Machine-learning estimates, not calculations

Within estimated r2SCAN, the interstitial Ga atom in the +3 charge state in ZnTe (F-43m) (zinc-blende) is found to have a diffusion barrier of 1.07 eV.